Rough figures, taken from calculations and perturbed at random

Compound  Symmetry  System  Theory  Long-range migration barrier (in all three dimensions) [eV]
Au  Fm-3m  In migration by the vacancy mechanism, fcc, on Au's site, paired with a vacancy of Au  approximate r2SCAN  0.71